Surrogate-model predictions

At the ML-predicted r2SCAN level, Li migration by the vacancy mechanism in La2O3 (P-3m1) (hexagonal, on La's site, paired with a vacancy of La, charge -5) shows a long-range migration barrier of 1.18 eV.
According to ML-HSE06, C hopping via vacancies in Si2N2O (Cmc21) (orthorhombic, on N's site, paired with a vacancy of N, charge +2) has a migration barrier of 3.98 eV.